Approximate values: calculated results with some random noise added.

Turning to Sb incorporated on the As sublattice at the Al₀.₂₅Ga₀.₇₅As-on-GaAs(001) interface (2D concentration of 1.56×10¹⁴ atoms per cm²), the approximate r2SCAN energy of segregation to the interface from within GaAs amounts to about 0.00 eV.
The approximate HSE06 (+4/+6) defect level below the bottom of the conduction band for a Li–N defect pair (Li(Zn)–N(O)) in monoclinic IGZO (No. 10, alloy with ordered site occupancy) (remark: the host may rearrange around Li_Zn–N_O(+6); Li_Zn–N_O(+6) may not be converged; Li_Zn–N_O(+4) has rearranged away from the named sites; Li_Zn–N_O(+4) may not be converged) is about 2.38 eV.
The value we adopt for the approximate r2SCAN energy of an interstitial in GaAs away from the interface, relative to the main interface site of F_i at the In₀.₅Ga₀.₅P/GaAs(001) heterointerface (2D concentration of 1.56×10¹⁴ atoms per cm²) is 0.2 eV.
If you need the complex binding energy (> 0 is attractive) for (B(Si)–C(Si)) (q = 0) from B(Si) (q = 0) + C(Si) (q = 0) for a B–C defect pair (B(Si)–C(Si)) in α-quartz silica, approximate r2SCAN gives 1.34 eV.
According to approximate r2SCAN, the energy of segregation to the interface from within GaN for Bi incorporated on the N sublattice at the AlN-on-GaN(0001) interface (2D concentration of 0.71×10¹⁴ atoms per cm²) equals about 0.04 eV.
The table lists the approximate HSE06 3D migration energy barrier E_m for Coᵢ diffusion in zinc-blende gallium phosphide (1+ charge state, unpaired electrons: 2) as 0.03 eV.
Note on F_i at the Al₀.₅Ga₀.₅As/GaAs(001) heterointerface (2D concentration of 0.78×10¹⁴ atoms per cm²): energy of segregation to the interface from within GaAs with approximate r2SCAN is -0.81 eV.
The acceptor ionization energy (−1/0) for a B–vacancy defect pair (B(Si)–V(Si)) in 4H-silicon carbide (remark: B_Si–v_Si(0) can rearrange into a lower defect; B_Si–v_Si can rearrange into a lower defect), according to approximate r2SCAN, is 0.94 eV.
The approximate r2SCAN with HSE06 band edges value of the electron Schottky barrier for Pd5B2 on GaAs(001) (remark: this method failed its lab check) is 1.0 eV.
